{"formula": "KRhSeO", "sg": "R3m", "xc": "ML-DFT (r2SCAN)", "hole mass (in the ab plane) [m_e]": 1.39}
{"formula": "K₆Np₉Rh₅Se₆O₅₄", "sg": "Ibam", "xc": "ML-DFT (r2SCAN)", "formation energy with spin-orbit coupling [eV/atom]": -1.93}
{"formula": "NaZnSnSb (sodium zinc tin antimonide)", "sg": "P6₁", "xc": "ML-r2SCAN+rVV10 and r2SCAN", "largest longitudinal g [mV m/N]": 40}
{"formula": "P-3m1 BaMg2P2(0001) on P41212 TeO2(100)", "xc": "ML-r2SCAN+rVV10", "interface dipole [eV]": -0.23}